Properties predicted by machine learning for known or invented materials (not simulated directly):

1. InFe3O6 (C2/m), neutral O vacancy, O-rich: ML-r²SCAN defect formation energy 3.76 eV
2. Rh2Sb on boron arsenide (001): ML-r²SCAN specific interfacial energy 0.57 J/m^2
3. Zn0.75Mg0.25O/aluminum nitride heterojunction grown on In0.375Al0.625N(0001): ML-HSE06+SOC (remark: this method failed a lab check) conduction band step from Mg0.25Zn0.75O to AlN 1.24 eV
4. Na3SbO3 (I-43m), N on O's site: ML-HSE (remark: further charges may be stable) acceptor ionization energy (0/−) 2.02 eV
5. C17H16O4S2 (C2/c), neutral S vacancy, S-rich: ML-r²SCAN defect formation energy 0.88 eV
6. AlGa4Sb3P2 (Cmc21, No. 36): ML-r²SCAN+rVV10 α_V/3 at 300 K 6.0 ppm/K
7. V2PtAu (I4/mmm, No. 139): ML-r²SCAN G 90 GPa
8. bilayer CrTeO4: ML-r²SCAN+rVV10 (remark: this method failed a lab check) interfacial work of separation 0.556 J/m^2
9. Ba3Sc2O5S (P4/mmm): ML-r²SCAN static dielectric constant 24.9
10. BaIn2Se4 (Fddd): ML-r²SCAN+rVV10 estimated band gap 2.23 eV
11. Nb14IrPd (Cmmm, No. 65): ML-r²SCAN plasma energy 5.13 eV
12. CuPd(110) bonded to zirconium carbide (001): ML-r²SCAN+rVV10 (remark: this method failed a lab check) ideal work of separation (W_sep) 2.80 J/m^2
13. Cs2KYF6 (Fm-3m): ML-HSE electronic part of the relative permittivity (ε_el) 2.08
14. MgCu2-type NdPt2(100)/cubic cadmium sulfide (100) stack: ML-r²SCAN+rVV10 with HSE06 band edges (remark: this method failed a lab check; 4f levels left out) Schottky barrier Φ_n 0.15 eV
15. Ni3B2 (P-3m1): ML-GGA-PBEsol bulk resistivity at room temperature 12.2 μΩ cm
16. Mg5Zn2Mo2Pb2O15 (P-1, No. 2): ML-HSE estimated band gap 3.22 eV